Machine-learning estimates, not calculations

compound & theory & remark & work of separation [J/m²] \\
\hline
KCl(110) with a TiW(110) [bcc (110)] overlayer & surrogate r2SCAN+rVV10 & this method failed a lab check: work of separation & 0.69 \\
ferroelectric orthorhombic ZrO$_2$(100) with a Nb$_3$B$_4$(001) overlayer & surrogate r2SCAN+rVV10 & this method failed a lab check: work of separation & 2.5 \\
Cu$_2$CdSiS$_4$(010) with a monoclinic BiVO$_4$(11$\bar{1}$) overlayer & surrogate r2SCAN+rVV10 & - & 0.42 \\
Cu$_2$CdSnS$_4$(001) with a HfMo$_2$(100) overlayer & surrogate r2SCAN+rVV10 & this method failed a lab check: work of separation & 3.65 \\
LaRh$_2$(100) with a Co$_2$FeAl(110) overlayer & surrogate r2SCAN+rVV10 & - & 3.31 \\
AgLaOS(102) with a LaCuOS(102) overlayer & surrogate r2SCAN+rVV10 & - & 1.68 \\
Rb$_2$HgO$_2$(001) with a MoP(10$\bar{1}$0) overlayer & surrogate r2SCAN+rVV10 & this method failed a lab check: work of separation & 0.44 \\
Ta$_5$Si$_3$(110) with a Pd$_5$B$_2$(100) overlayer & surrogate r2SCAN+rVV10 & - & 4.21 \\
Mg$_2$Sn(110) with a Cu(100) overlayer & surrogate r2SCAN+rVV10 & this method failed a lab check: work of separation & 1.95 \\
Na$_2$S(111) with a CsPbCl$_3$(100) overlayer & surrogate r2SCAN+rVV10 & - & 0.46 \\
Bi$_2$TeO$_6$(010) with a KMgF$_3$(100) overlayer & surrogate r2SCAN+rVV10 & - & 1.14 \\
SrGa$_4$(103) with an InTe(100) overlayer & surrogate r2SCAN+rVV10 & - & 0.89 \\